Properties predicted by machine learning for real and hypothetical materials (not simulated directly)

We ran ML-RPBE on the (101) face of titania (TiO2) in I4_1/amd and found that its adsorption energy of atomic hydrogen at the GGA-RPBE level is 0.32 eV.
We ran ML-r2SCAN meta-GGA on a ReSc2Se4Zr(101) slab in Pmmn and found that its γ_surf is 0.60 J m-2.
We ran ML-r2SCAN+rVV10 on tetragonal CuInSe2 (110) on top of cubic CuBr (110) (remark: this method failed a lab check) and found that its interface separation energy is 0.72 J m-2.
We ran ML-r2SCAN and r2SCAN+rVV10 on K3Mg2S8SbZr in Pmn2_1 and found that its high-frequency dielectric constant ε_∞ is 4.66.
We ran ML-r2SCAN with HSE06 band edges on a PdGa5/InGaAs2 (110) Schottky contact (remark: this method failed a lab check) and found that its n-type barrier height is 0.07 eV.
When monolayer MoSe2/TaC (100) is calculated with ML-r2SCAN+rVV10 with HSE06 band edges (remark: this method failed a lab check), the n-type barrier height is 0.30 eV.
When Se0.61As0.39 glass is calculated with ML-r2SCAN+D3 (remark: a learned potential made the glass), the estimated band gap E_g excluding band-tail states is 1.69 eV.
We ran ML-r2SCAN+rVV10 on Pb(111) on Ti-ended Ti2GaC(0001) (211 MAX structure) (remark: this method failed a lab check) and found that its work of interfacial separation per unit area is 2.79 J m-2.
When EuIr2Ni24Ru6Ta2 in Pmmm is calculated with ML-r2SCAN meta-GGA, the Drude plasma energy ħΩ_p is 2.81 eV.
When the InGaP2/a-P0.7Si0.3O0.66N0.66 interface is calculated with ML-r2SCAN with hybrid band edges (remark: a learned potential made the glass; this method failed a lab check), the conduction band offset ΔE_c (positive if lower in InGaP2) is 3.44 eV.
We ran an ML model of the study of adsorption in HSE06 (starting from r2SCAN+rVV10's structures) on the (0001) surface of MgCd4O5 in P31 and found that its E_ads of CO (HSE06) is -0.62 eV.
We ran ML-r2SCAN meta-GGA on dilute-limit V incorporation in titanium (Ti) in P6_3/mmc and found that its solution energy E_sol (elemental solute reference) is 0.46 eV.
We ran ML-HSE06 hybrid DFT on substitutional silicon on the nitrogen site (Si_N) in boron nitride (BN) in P6_3/mmc (remark: further charges may be stable) and found that its transition level ε(0/1-) measured from the VBM is 2.95 eV.
We ran ML-HSE06+SOC on In0.0625Al0.9375As0.5P0.5/GaAs0.3125Sb0.6875 on GaAs(110) (remark: this method failed a lab check) and found that its valence band offset ΔE_v (positive if lower in GaAs0.3125Sb0.6875) is -1.62 eV.
When tantalum silicon oxynitride glass (Ta0.62Si0.38O1.767N0.362) is calculated with an ML model of a learned potential, the mass density is 5.41 g/cm^3.
When trigonal SrZn2P2 (0001) on top of hexagonal BaAgP (11-20) is calculated with ML-r2SCAN+rVV10 (remark: this method failed a lab check), the interface separation energy is 1.07 J m-2.
When CuGeS7Y3 in P6_3 (temp. 300 K) is calculated with ML-r2SCAN meta-GGA, the monoisotopic lattice thermal conductivity is 2.05 W m-1 K-1.
We ran ML-r2SCAN+D3 on S0.47Ga0.37Sb0.12Se0.04 glass (remark: a learned potential made the glass) and found that its formation energy E_f is -0.56 eV per atom.
We ran ML-DFT (PBEsol) on Mo5N6 in C2/m and found that its bulk modulus B_0 is 319 GPa.
When the (001) surface of SrMn2O4 in Pmmn (from the bulk band edges) is calculated with ML-r2SCAN+U, the IP is 5.00 eV.
We ran an ML model of a dielectric-dependent hybrid+SOC on the junction between La0.5Bi0.5InO3 and PbZrO3 (substrate: NdScO3(001)) (remark: this method failed a lab check) and found that its valence band offset ΔE_v (positive if lower in PbZrO3) is -0.13 eV.
When S3Si2 in P-1 is calculated with ML-r2SCAN meta-GGA, the electronic dielectric permittivity ε_el (r2SCAN meta-GGA) is 4.54.
We ran ML-r2SCAN+rVV10 on amorphous Ga47Ta37Ti16 oxide (remark: a learned potential made the glass) and found that its ΔE_f is -2.65 eV per atom.
When GeLaNaO4 in Pnma is calculated with ML-HSE06 hybrid DFT, the high-frequency dielectric constant ε_∞ is 2.98.
We ran ML-RPBE on the (100) surface of La11Co4Ge6 in C2/m and found that its adsorption energy of atomic carbon at the GGA-RPBE level is 1.96 eV.
We ran ML-r2SCAN meta-GGA on a Mg2Pt23Ti3(10-110) slab in R-3m and found that its work function is 5.17 eV.
When the (1-10) surface of Li2SiO3 in P1 is calculated with ML-r2SCAN meta-GGA, the IP is 5.94 eV.
When glassy Co0.62Ti0.21B0.17 is calculated with ML-r2SCAN meta-GGA (remark: a learned potential made the glass), the ΔE_f is -0.14 eV per atom.
We ran ML-r2SCAN meta-GGA on a CuO2Ti4(20-25) slab in R-3m and found that its work function is 3.48 eV.
When Si on Al's site in InAlP2 in R3m is calculated with ML-r2SCAN with HSE06 band edges (remark: further charges may be stable), the transition level ε(1+/0) measured from the VBM is 2.09 eV.
We ran ML-r2SCAN meta-GGA on amorphous Se49Y28Mg14Ti9 oxide (remark: a learned potential made the glass) and found that its formation energy E_f is -2.42 eV per atom.
When Sr13Al4Ge2Sb2O28 in C2/m is calculated with ML-r2SCAN+U, the estimated E_g is 3.57 eV.